Machine-learning estimates, not calculations

ML-HSE06 hybrid DFT predicts that magnesium at the hafnium position paired with the lithium interstitial in HfZrO₄ (Pc) (ordered alloy) (remark: shallow levels aren't counted) has a transition level ε(+1/-1) measured from the VBM of 0.91 eV.